| crystal | symmetry | theory | result |
|---|---|---|---|
| HfFe2Rh5 | I4/mmm | ML-r2SCAN | ⟨ε2^inter⟩ (800–2500 nm) 56.9 |
| Y2PdAu3B4 | Cmmm | ML-r2SCAN | absorptive part ε2 of the complex permittivity for 633 nm light 12.2 |